Machine-learning estimates, not calculations

Crystal	Method	Remark	Result
Cu2O(111) (Pn-3m) covered by Ti5Al2C3(0001) (R-3m)	ML-predicted r2SCAN+rVV10	this method failed a lab check: work of separation	ideal work of separation (W_sep) 5.3 J/m²
HoHg(110) (Pm-3m) covered by Zr5Te6(11-20) (P-3m1)	ML-predicted r2SCAN+rVV10	-	ideal work of separation (W_sep) 1.73 J/m²
K(110)–TaSi2(10−11) (C40 structure) interface	ML-predicted r2SCAN+rVV10	this method has passed no lab check, and failed one on pairs that react	separation work 1.02 J/m²
Na2Te(110) (Fm-3m) covered by VN(100) (Fm-3m)	ML-predicted r2SCAN+rVV10	this method failed a lab check: work of separation	ideal work of separation (W_sep) 0.45 J/m²
KTbS2(0001) (R-3m) covered by MoS2(0001) (P6_3/mmc)	ML-predicted r2SCAN+rVV10	-	ideal work of separation (W_sep) 0.25 J/m²
TiAlN2(001) (P4/mmm) [rock salt (100)] covered by Ta2Se3(10-1) (P2_1/m)	ML-predicted r2SCAN+rVV10	-	ideal work of separation (W_sep) 1.29 J/m²
TiAl(101) on TaC(001) (rock salt structure)	ML-predicted r2SCAN+rVV10	this method has passed no lab check, and failed one on pairs that react	separation work 2.73 J/m²
Ta3I7(001) (Cmce) covered by Ti(0001) (P6_3/mmc)	ML-predicted r2SCAN+rVV10	this method failed a lab check: work of separation	ideal work of separation (W_sep) 0.87 J/m²
Na2PtO2(001) (Immm) covered by Sc3InN(110) (Pm-3m)	ML-predicted r2SCAN+rVV10	this method failed a lab check: work of separation	ideal work of separation (W_sep) 1.9 J/m²
P-6m2 NbN(10-10) on F-43m AlSb(100)	ML-predicted r2SCAN+rVV10	this method failed a lab check: work of separation	ideal work of separation (W_sep) 1.02 J/m²
Bi2O2Te(112) (I4/mmm) covered by Ni2Si(100) (Pnma)	ML-predicted r2SCAN+rVV10	this method failed a lab check: work of separation	ideal work of separation (W_sep) 1.79 J/m²
Sr2TiO4(001) (I4/mmm) covered by PtSn(10-10) (P6_3/mmc)	ML-predicted r2SCAN+rVV10	this method failed a lab check: work of separation	ideal work of separation (W_sep) 0.81 J/m²
SrY2O4(001) (Pnma) covered by CdP2(010) (Pna2_1)	ML-predicted r2SCAN+rVV10	-	ideal work of separation (W_sep) 0.79 J/m²
Ir(110) (Fm-3m) covered by Nb3B4(001) (Immm)	ML-predicted r2SCAN+rVV10	-	ideal work of separation (W_sep) 5.46 J/m²
SiGe(110) (F-43m) covered by Hf5Ge3(10-10) (P6_3/mcm)	ML-predicted r2SCAN+rVV10	this method failed a lab check: work of separation	ideal work of separation (W_sep) 3.3 J/m²
MoP2(010) (Cmc2_1) covered by CoSn(0001) (P6/mmm)	ML-predicted r2SCAN+rVV10	-	ideal work of separation (W_sep) 2.67 J/m²
Rb2PtCl6(100) (Fm-3m) covered by InSe(0001) (P-6m2)	ML-predicted r2SCAN+rVV10	-	ideal work of separation (W_sep) 0.14 J/m²
Ba2HfS4(001) (I4/mmm) covered by PtTe(0001) (R-3m)	ML-predicted r2SCAN+rVV10	this method failed a lab check: work of separation	ideal work of separation (W_sep) 0.44 J/m²
NbSb2(10-1) (C2/m) covered by V3Ge(100) (Pm-3n)	ML-predicted r2SCAN+rVV10	-	ideal work of separation (W_sep) 2.33 J/m²
Y(0001)–SrF2(110) (fluorite structure) interface	ML-predicted r2SCAN+rVV10	this method failed a lab check: a work of adhesion's change between two substrates	separation work 0.82 J/m²
TaN(11-20) (P-6m2) covered by TiSi2(010) (Cmcm)	ML-predicted r2SCAN+rVV10	-	ideal work of separation (W_sep) 3.63 J/m²
KYS2(10-14) (R-3m) covered by CsF(100) (Fm-3m)	ML-predicted r2SCAN+rVV10	-	ideal work of separation (W_sep) 0.69 J/m²
LiCoO2(10-14) (R-3m) covered by SrWO4(001) (I4_1/a)	ML-predicted r2SCAN+rVV10	-	ideal work of separation (W_sep) 0.94 J/m²
ZnSiO3(110) (C2/c) covered by HoHg(100) (Pm-3m)	ML-predicted r2SCAN+rVV10	this method failed a lab check: work of separation	ideal work of separation (W_sep) 2.59 J/m²
P-3m1 Sc2C(0001) on Pnna SnWO4(010)	ML-predicted r2SCAN+rVV10	this method failed a lab check: work of separation	ideal work of separation (W_sep) 2.39 J/m²
Ca3WO6(001) (P2_1/c) covered by TiAl(001) (P4/mmm)	ML-predicted r2SCAN+rVV10	this method failed a lab check: work of separation	ideal work of separation (W_sep) 2.69 J/m²
NaH(100) (Fm-3m) covered by InBi(001) (P4/nmm)	ML-predicted r2SCAN+rVV10	this method failed a lab check: work of separation	ideal work of separation (W_sep) 0.31 J/m²
Cu(111) (Fm-3m) covered by NdZn(111) (Pm-3m)	ML-predicted r2SCAN+rVV10	-	ideal work of separation (W_sep) 2.56 J/m²
Sr2GeSe4(100) (Ama2) covered by Ca2Ge(011) (Pnma)	ML-predicted r2SCAN+rVV10	-	ideal work of separation (W_sep) 1.38 J/m²
Ag(110) (Fm-3m) covered by ScPd3(110) (Pm-3m)	ML-predicted r2SCAN+rVV10	-	ideal work of separation (W_sep) 3.29 J/m²
InGaP2(112) (P-4m2) [zincblende (110)] covered by MgPd(110) (Pm-3m)	ML-predicted r2SCAN+rVV10	this method failed a lab check: work of separation	ideal work of separation (W_sep) 1.68 J/m²
MgPd(100) (Pm-3m) covered by V3B2(110) (P4/mbm)	ML-predicted r2SCAN+rVV10	-	ideal work of separation (W_sep) 4.09 J/m²